In place of calculations or measurements, all entries below give a machine-learned model's estimate of what the named method would yield. Some random noise has been added.

Next is Ga(010) in contact with Ta-ended tungsten carbide-type TaN(10-11) across an interface containing 5.2 atoms of S per square nanometre (remark: this method has passed no lab check, and failed one on pairs that react), where ML-r2SCAN+rVV10 puts the relaxed separation work at about 1.6 J/m².
ML-r2SCAN+rVV10 separation energy per unit area (after relaxation, impurity kept on the side that minimizes the energy) for Cu(111) on B-ended aluminium diboride-type NbB2(0001) with N at a coverage of 3/4 ML trapped beneath the film (remark: this method has passed no lab check, and failed one on pairs that react): about 0.5 J/m2.
System: the Sr(111)-on-Al-ended 211 MAX-type V2AlC(0001) interface carrying 0.86 ML of C (remark: not checked against measurements); functional: ML-r2SCAN; impurity-modified work of separation: about 1.5 J/m2.
Within the ML-r2SCAN+rVV10 approximation, the work of separation (relaxed, with the impurity staying on whichever surface gives the lower energy) for Pt(001) in contact with Y2Si2O7(110) (thortveitite structure) across an interface containing Ti at a dose of 3.8e14 cm^-2 (remark: this method failed a lab check: a work of adhesion's change between two substrates) takes the value 2.1 J/m².
With ML-r2SCAN+rVV10, the relaxed separation work for the Mo(110)/NbB(111) (CrB structure) interface after the addition of N at a coverage of 1/3 ML (remark: this method has passed no lab check, and failed one on pairs that react) is about 4.1 J/m2.
